At the ML-r2SCAN+rVV10 level, a neutral N vacancy (VN) in N3TlY2 (space group No. 71) (N-rich limit) shows a formation energy of 0.54 eV. According to ML-HSE06 + spin-orbit coupling, Al$_{0.875}$Ga$_{0.125}$As$_{0.5}$Sb$_{0.5}$/InAlAs (In content 75%) grown on InP(001) (remark: this method failed a lab check) has a valence-band edge of Al$_{0.875}$Ga$_{0.125}$As$_{0.5}$Sb$_{0.5}$ above that of In$_{0.75}$Al$_{0.25}$As of 0.09 eV. According to ML-r2SCAN+rVV10, P63/mmc Zr(10-11) on Pnnm OsSb2(110) (remark: this method failed a lab check) has a W$_{sep}$ of 3.12 J/m2. According to ML-r2SCAN, Ba$_{6}$Mg$_{8}$Ga$_{15}$Ag$_{15}$Rh$_{4}$ (space group Cm) has a room-temperature resistivity of 49 micro-ohm cm.